# Neural-network predictions for real and hypothetical materials

ML-r2SCAN meta-GGA run on In2 Mo1 O10 Pd2 in #15, (100) facet finished: adsorption energy of OOH by r2SCAN = 4.23 eV
ML-r2SCAN+rVV10 run on amorphous Ge-Si-Ti-Bi-O (cation ratio Ge:Si:Ti:Bi = 70:17:9:4) (remark: a learned potential made the glass) finished: formation energy = -2.05 eV/atom
ML-r2SCAN+rVV10 run on ML WSSe (S side down) in contact with Al(111) finished: unrelaxed work of separation = 0.39 J/m²
ML-r2SCAN+rVV10 run on Cd(0001)/Li₂CO₃(001) interface (remark: this method failed a lab check) finished: work of separation = 0.32 J/m²
ML-r2SCAN meta-GGA run on Sr2ZnAsN in P4/mbm finished: bulk modulus = 61 GPa
ML-r2SCAN+rVV10 run on amorphous Al64Zr25Si11 oxide (remark: a learned potential made the glass) finished: density = 3.75 g/cm³
ML-r2SCAN+rVV10 run on amorphous Si/Nb-doped Ta₂O₅ (11 cation % Si and 3 cation % Nb) (remark: a learned potential made the glass) finished: density = 6.79 g/cm³
ML-r2SCAN+D4 run on Cu1 S1 in #166, (0001) facet finished: surface energy = 0.31 J/m²
ML-r2SCAN+rVV10 with HSE06 band edges run on ML ZrNCl in contact with VTe₂ (remark: this method failed a lab check) finished: electron barrier = 0.28 eV
ML-r2SCAN meta-GGA run on Ge4 Zr5 in #62 finished: resistivity at 300 K = 94 μΩ cm
an ML model of a dielectric-dependent hybrid+SOC run on β-Ga2O3/β-Al1.25Ga0.75O3 on β-Al1.25Ga0.75O3(−201) (remark: this method failed a lab check) finished: electron barrier from the first layer into the second = 1.13 eV
ML-r2SCAN meta-GGA run on amorphous Hf-Sn-Ga-In-O (cation ratio Hf:Sn:Ga:In = 69:16:8:7) (remark: a learned potential made the glass) finished: static dielectric constant = 17.4